Calculated results with some random noise added

When a Si–vacancy defect pair (Si$_{Ga}$–Va$_{Ga}$) in monoclinic Ga$_2$O$_3$ is calculated with approximate HSE06 (remark: Si_Ga–v_Ga(+2) can rearrange into a lower defect; the host may rearrange around Si_Ga–v_Ga(+2); the host may rearrange around Si_Ga–v_Ga(+1); Si_Ga–v_Ga can rearrange into a lower defect), the E(2+/+) - E$_{VBM}$ is 0.27 eV.
When In on Hf's site next to interstitial Li in monoclinic HfO2 (space group P21/c) is calculated with approximate HSE06 (remark: some electrons of In_Hf–Li_i(-2) may be the host's own), the E(0/2-) - E$_{VBM}$ is 5.61 eV.
When an Al–Ta defect pair (Al$_{Hf}$–Ta$_{Hf}$) in monoclinic ZrHfO$_4$ (space group Pc, monoclinic) (an ordered alloy) is calculated with approximate HSE06, the E(-/2-) - E$_{VBM}$ is 4.77 eV.
We ran approximate HSE06 on a Si–vacancy defect pair (Si$_{Al}$–Va$_{Al}$) in theta-Al$_2$O$_3$ (remark: the host may rearrange around Si_Al–v_Al(-1)) and found that its E(-/2-) - E$_{VBM}$ is 1.44 eV.
We ran approximate HSE06 on Ga on Si's site next to Sc on Si's site in 4H-SiC (space group P63mc) and found that its E(0/-) - E$_{VBM}$ is 0.62 eV.
When Sc on Zr's site next to Ti on Zr's site in monoclinic ZrO2 (space group P21/c) is calculated with approximate HSE06 (remark: the host may rearrange around Sc_Zr–Ti_Zr(+1)), the E(+/0) - E$_{VBM}$ is 0.46 eV.
When a lanthanum–oxygen divacancy (Va$_{La}$–Va$_{O}$) in hexagonal La$_2$O$_3$ (space group P$\bar{3}$m1, trigonal) is calculated with approximate HSE06, the E(2-/3-) - E$_{VBM}$ is 4.65 eV.
We ran approximate HSE06 on a C–S defect pair (C$_{N}$–S$_{N}$) in α-GaN and found that its E(+/0) - E$_{VBM}$ is 0.67 eV.